* YNi2B2 (space group R3m), neutral B vacancy, B-rich: ML-r2SCAN formation energy without structural relaxation 1.81 eV
* a-Al2O3-TeO2 (47.3 mol% TeO2, balance Al2O3): ML-r2SCAN+rVV10 (remark: a learned potential made the glass) mean number of nearest neighbours around a cation 4.41
* tetragonal Ba2TbNbO6 (space group I4/m): ML-r2SCAN Debye temperature from the mean lattice vibrational frequency 526 K
* GeS2 (space group C2/m): ML-r2SCAN+rVV10 bulk modulus B 15 GPa
* monoclinic K2Rb2SiS4 (space group P2/c): ML-r2SCAN phonon contribution to the Helmholtz free energy (T = 298 K) -30 meV/atom
* LuVCu3W3O16 (space group Cmmm): ML-PBEsol+U normal-incidence reflectivity from ε∞ 0.187
* Ba5Ta4O15(0001)/InGaO3(0001) heterojunction: ML-r2SCAN+rVV10 with HSE06 band edges conduction band offset (Ba5Ta4O15 relative to InGaO3) 2.98 eV
* monoclinic BaTi(AsO4)2 (space group C2/m): ML-r2SCAN+U stiffness matrix element C13 29 GPa
* AuSn(10-10)/NdOCl(001) interface: ML-r2SCAN+rVV10 interface dipole 0.13 eV
* monoclinic Al2TeP2SeS6 (space group C2/m), at 300 kelvin: ML-r2SCAN+rVV10 median phonon MFP for thermal transport 30.1 nm
* Ag2HgI3Cl (space group P-6): ML-r2SCAN + spin-orbit coupling VB spin splitting 1.60 meV
* hexagonal LaIrAu (space group P-6m2): ML-r2SCAN hyperbolic bandwidth 0.000 eV